# Estimates from a network trained on simulations for known or invented materials (not calculations)

| Formula | Space group | Theory | Remark | Result |
|---|---|---|---|---|
| amorphous Se56Zr29Bi8Nb7 oxide | - | ML-r2SCAN+rVV10 | a learned potential made the glass | gravimetric density 4.75 g/cm^3 |
| Nb15Ni17 | R-3m | ML-PBEsol | - | E_form -0.24 eV/atom |